# Properties predicted by machine learning for known or invented materials (not calculations)

Sc8In8O19 (#8)
functional: ML-DFT (r2SCAN)
average electron effective mass: 0.96 m_0

In0.625Ga0.375As0.25P0.75/In0.5Al0.5As on InP(001)
functional: ML-HSE06 + SOC
remark: this method failed a lab check
band offset VBM(In0.625Ga0.375As0.25P0.75) − VBM(In0.5Al0.5As): 0.05 eV